Ca4ZrN4 (space group C2/c) by ML-r2SCAN -> polaron binding energy for holes 168 meV
Ga₂InTe₃ (space group C2/m, #12) by ML-r²SCAN+rVV10 and r²SCAN -> polaron binding energy for holes 9.6 meV